Machine-learning estimates, not calculations

At the surrogate r²SCAN+rVV10 level, a hexagonal Ti (0001)/tetragonal PtS (110) junction (remark: this method failed a lab check: work of separation) shows a work of separation of 4.14 J/m².